Rough figures, taken from calculations and perturbed at random.

The approximate HSE06 pair binding energy (neutral pair from neutral constituents, > 0 is attractive) for the Li–N complex (Li_Zn–N_O) in ZnO (zinc(II) oxide) (remark: a level of Li_Zn(0) may be missing; Li_Zn probably holds its hole too weakly here) is 0.59 eV.
The approximate r²SCAN unrelaxed interfacial separation energy per unit area for crystalline V3AlN4 on an alumina substrate (remark: a learned potential made the glass) is about 1.22 J/m^2.
For V_Ni-mediated Pt_Ni diffusion in Ni (nickel), we find the approximate r²SCAN solute–vacancy binding energy E_b (E_b > 0 for attraction) to be about 0.15 eV.
At the approximate r2SCAN+rVV10 level, the unrelaxed separation energy per unit area for monolayer α-In2Se3 (octahedral In down) on Cu(110) is 1.3 J/m^2.
Q: What is the approximate r2SCAN+rVV10 with HSE06 band edges conduction band step from BaH2 to Sr3SiO5 for a P4/ncc tristrontium silicate (101)/Pnma barium hydride (001) stack? A: 1.4 eV.
The approximate HSE06+SOC functional places the conduction band step from In0.4375Al0.375Ga0.1875Sb to In0.875Ga0.125Sb for In0.4375Al0.375Ga0.1875Sb/In0.875Ga0.125Sb on InSb(001) (remark: a layer has next to no gap) at 0.05 eV.
Estimated partition energy in In0.5Ga0.5As relative to InP for aluminum substituted for gallium or indium at the interface between In0.5Ga0.5As and the InP(001) substrate (1.43×10¹⁴ per cm²) (approximate HSE06): about 0.1 eV.
The value we adopt for the approximate HSE06 pair binding energy (Ga_Ge⁻ + Si_Ge⁰ -> (Ga_Ge-Si_Ge)⁻, > 0 is attractive) of the Ga–Si complex (Ga_Ge–Si_Ge) in rutile germanium oxide (P42/mnm) is about 0.03 eV.
Result for the O–vacancy complex (O_P–V_P) in GaP (gallium(III) phosphide) (remark: the host may rearrange around O_P–v_P(+2); O_P–v_P can rearrange into a lower defect; v_P can rearrange into a lower defect), approximate r²SCAN level, pair binding energy (O_P⁺ + V_P⁺ -> (O_P-V_P)²⁺, > 0 is attractive): 0.45 eV.
What does approximate r²SCAN give for the transition level ε(-/3-) measured from the VBM of the Ba–N complex (Ba_Hf–N_O) in monoclinic hafnium dioxide (P21/c)? about 2.20 eV.
What does approximate HSE06+SOC give for the conduction band step from AlAs0.5625Sb0.4375 to Al0.75Ga0.25As0.625Sb0.375 of AlAs1−xSbx (x = 0.4375)/Al0.75Ga0.25As0.625Sb0.375 grown on InP(001)? 0.36 eV.
The conduction band step from Si0.25Ge0.75 to Ge that approximate HSE06+SOC assigns to Si0.25Ge0.75/Ge on Si0.25Ge0.75(110) is -0.17 eV.
If approximate r2SCAN+rVV10 is used for P4/mmm TaRu(101) on top of Pnma barium carbonate (100) (remark: this method failed a lab check: work of separation), the resulting work of separation per unit area is 2.00 J/m^2.
